Estimated by a model fitted to DFT

formula & symmetry & system & theory & remark & result \\
\hline
zinc-blende InP & F-43m & Mo on In's site next to Ta on In's site & ML-predicted HSE06 & - & pair binding energy for Mo$_{\mathrm{In}}^{+}$ + Ta$_{\mathrm{In}}^{2+}$ → (Mo$_{\mathrm{In}}$-Ta$_{\mathrm{In}}$)$^{3+}$ (isolated defects minus complex) -0.38 eV \\
boron nitride & P6$_3$/mmc & cobalt diffusing interstitially, hexagonal, neutral charge state & surrogate r²SCAN & - & migration barrier 0.19 eV \\
GaN & P63mc & Ta migration by the vacancy mechanism, wurtzite, on Ga's site, paired with a vacancy of Ga, charge -1 & ML-estimated r²SCAN & - & migration barrier 2.66 eV \\
elemental silicon & - & zinc-chlorine pair (Zn$_{\mathrm{Si}}$–Cl$_{\mathrm{i}}$) & estimated HSE06 & - & pair binding energy for neutral pair from neutral constituents (isolated defects minus complex) 2.12 eV \\
zinc-blende SiGe & F-43m & As on Si's site next to Y on Si's site, an ordered alloy & ML-predicted HSE06 & - & pair binding energy for Fermi energy at mid-gap (isolated defects minus complex) 0.36 eV \\
anatase TiO2 & I41/amd & Sr on Ti's site next to a vacancy of Ti & ML-predicted HSE06 & - & pair binding energy for Sr$_{\mathrm{Ti}}^{0}$ + v$_{\mathrm{Ti}}^{0}$ → (Sr$_{\mathrm{Ti}}$-v$_{\mathrm{Ti}}$)$^{0}$ (isolated defects minus complex) 1.56 eV \\
polar orthorhombic hafnium(IV) oxide & Pca2$_1$ & carbon-silicon pair (C$_{\mathrm{Hf}}$–Si$_{\mathrm{O}}$) & ML-estimated HSE06 & shallow levels aren't counted & (0/2+) CTL above the VBM 3.3 eV \\
zircon-type hafnium(IV) silicate & - & phosphorus-fluorine pair (P$_{\mathrm{Si}}$–F$_{\mathrm{i}}$) & surrogate HSE06 & shallow levels aren't counted & (+/2+) CTL above the VBM 0.21 eV \\
cubic boron monoarsenide & - & iron-lithium pair (Fe$_{\mathrm{B}}$–Li$_{\mathrm{i}}$) & surrogate HSE06 & shallow levels aren't counted & (0/2+) CTL above the VBM 0.2 eV \\
tin(IV) oxide & P4$_2$/mnm & titanium diffusing interstitially, rutile, 2+ charge state & ML-predicted r²SCAN & - & migration barrier 1.14 eV \\
indium gallium zinc oxide & P2/m & aluminum-phosphorus pair (Al$_{\mathrm{In}}$–P$_{\mathrm{O}}$), ordered alloy structure & ML-HSE06 & shallow levels aren't counted & (+/3+) CTL above the VBM 1.61 eV \\
sphalerite (zinc monosulfide) & - & gallium-oxygen pair (Ga$_{\mathrm{Zn}}$–O$_{\mathrm{S}}$) & ML-HSE06 & shallow levels aren't counted & (-/+) CTL above the VBM 2.9 eV \\
alpha-SnO & P4/nmm & Sc on Sn's site next to Si on Sn's site & ML-HSE06 & - & pair binding energy for Fermi energy at mid-gap (isolated defects minus complex) 0.13 eV \\
ZrN & Fm-3m & Bi migration by the vacancy mechanism, rock-salt, on N's site, paired with a vacancy of N & estimated r²SCAN & - & migration barrier 4.09 eV \\
cubic yttrium sesquioxide & Ia$\bar{3}$ & vacancy-iron pair (v$_{\mathrm{Y}}$–Fe$_{\mathrm{i}}$) & ML-estimated HSE06 & - & pair binding energy for v$_{\mathrm{Y}}^{0}$ + Fe$_{\mathrm{i}}^{3+}$ → (v$_{\mathrm{Y}}$-Fe$_{\mathrm{i}}$)$^{3+}$ (isolated defects minus complex) 2.07 eV \\
gallium monoarsenide & - & niobium-tellurium pair (Nb$_{\mathrm{Ga}}$–Te$_{\mathrm{As}}$) & ML-predicted HSE06 & shallow levels aren't counted & (+/2+) CTL below the CBM 1.15 eV \\
gallium sesquioxide & C2/m & silicon diffusing interstitially, β-phase, 2+ charge state & ML-r²SCAN & - & migration barrier 1.03 eV \\
beta-trisilicon tetranitride & P6$_3$/m & hafnium-rhenium pair (Hf$_{\mathrm{Si}}$–Re$_{\mathrm{Si}}$) & surrogate HSE06 & - & pair binding energy for Fermi energy at the conduction band edge (isolated defects minus complex) -0.56 eV \\
wurtzite BeO & P63mc & Fe on Be's site next to interstitial Fe & ML-HSE06 & shallow levels aren't counted & (-/0) CTL below the CBM 2.08 eV \\
germanium & - & tellurium-nitrogen pair (Te$_{\mathrm{Ge}}$–N$_{\mathrm{i}}$) & surrogate HSE06 & - & pair binding energy for Fermi energy at the conduction band edge (isolated defects minus complex) 1.09 eV \\
wurtzite ZnO & P63mc & B on Zn's site next to N on O's site & estimated HSE06 & - & pair binding energy for B$_{\mathrm{Zn}}^{+}$ + N$_{\mathrm{O}}^{2+}$ → (B$_{\mathrm{Zn}}$-N$_{\mathrm{O}}$)$^{3+}$ (isolated defects minus complex) 0.58 eV \\
corundum (aluminum(III) oxide) & - & carbon-oxygen pair (C$_{\mathrm{O}}$–O$_{\mathrm{i}}$) & ML-predicted HSE06 & - & pair binding energy for C$_{\mathrm{O}}^{6+}$ + O$_{\mathrm{i}}^{0}$ → (C$_{\mathrm{O}}$-O$_{\mathrm{i}}$)$^{6+}$ (isolated defects minus complex) 2.26 eV \\
cubic Sc2O3 & Ia-3 & In on Sc's site next to interstitial Cl & ML-estimated HSE06 & - & pair binding energy for In$_{\mathrm{Sc}}^{2-}$ + Cl$_{\mathrm{i}}^{-}$ → (In$_{\mathrm{Sc}}$-Cl$_{\mathrm{i}}$)$^{3-}$ (isolated defects minus complex) 0.2 eV \\
alpha-quartz GeO2 & P3121 & Sc on Ge's site next to Ti on Ge's site & ML-HSE06 & - & pair binding energy for Fermi energy at mid-gap (isolated defects minus complex) 0.09 eV \\